Surrogate-model predictions

formula	space group	case	method	remark	(0/2+) CTL below the CBM [eV]
HfO2	Pca21	interstitial Li next to interstitial N	ML-predicted hybrid DFT (HSE06)	shallow levels aren't counted	3.72